Approximate values from a learned model for known or invented materials (not calculations)

La7Zn3N2 (P-31m) | ML-r²SCAN | resistivity ρ at 300 K 178 μΩ cm
Ta2Pd5 (R-3m) | ML-r²SCAN | resistivity ρ at 300 K 31 μΩ cm
Na4Pd2O (P4/nmm) | ML-GGA-PBEsol | resistivity ρ at 300 K 12 μΩ cm
CaSn2 (Imma) | ML-PBEsol+SOC | resistivity ρ at 300 K 38 μΩ cm
NaY3Se4 (Pm-3m) | ML-r²SCAN | resistivity ρ at 300 K 28 μΩ cm
Sc3NaO (Cmcm) | ML-r²SCAN | resistivity ρ at 300 K 74 μΩ cm
TaSe (Pm) | ML-r²SCAN | resistivity ρ at 300 K 94 μΩ cm
Ti2CuAl4 (Cmcm) | ML-r²SCAN | resistivity ρ at 300 K 31 μΩ cm
Pr2Al3Ca5 (Cmc21) | ML-r²SCAN | resistivity ρ at 300 K 165 μΩ cm
Sr3Pt2Sb4 (C2/m) | ML-r²SCAN | resistivity ρ at 300 K 79 μΩ cm
V3AlC2 (P63/mmc) | ML-r²SCAN | resistivity ρ at 300 K 27 μΩ cm
TbAl2Ge2 (P-3m1) | ML-r²SCAN | resistivity ρ at 300 K 18 μΩ cm